A fitted model's guesses for known or invented materials (not first-principles results):

Within ML-r2SCAN, Mo2C3 (space group P63/mmc) is found to have a magnetic moment per atom of 0.00 μ_B/atom.
Within ML-r2SCAN, HfTaAlC (space group P-6m2) is found to have an Im ε$_{inter}$ at ħω = 3 eV of 14.
Cobalt on the cadmium site (Co(Cd)) in CoCdS2 (space group Pna21, orthorhombic) (Δμ at the growth limit of lowest defect ΔHf) was studied in ML-r2SCAN+rVV10 with HSE06 band edges (remark: further charges may be stable), where its formation energy E$_f$ of the defect with charge +2 for a Fermi level at the top of the valence band equals 0.4 eV.
Within ML-r2SCAN shifted to the HSE06 gap, ScCrS3 (space group Pnma) is found to have a photon energy at which the direct absorption coefficient reaches 10 μm⁻¹ of 2.4 eV.
Tb$_2$Mo$_3$Ge$_4$ (space group Cmce) was studied in ML-r2SCAN, where its reflectance at 450 nm equals 47 %.
Within ML-r2SCAN, BaY$_7$MnN$_6$ (space group P3$_1$21) is found to have a mean sound velocity v$_m$ of 3.7 km/s.
Mo$_{15}$Sn$_2$Bi$_3$ (space group P4/mmm) was studied in ML-r2SCAN+rVV10, where its stiffness matrix element C$_{13}$ equals 58 GPa.
Within ML-r2SCAN, Ra$_2$AuScO$_6$ (space group Fm-3m) is found to have a mass density of 9.1 g/cc.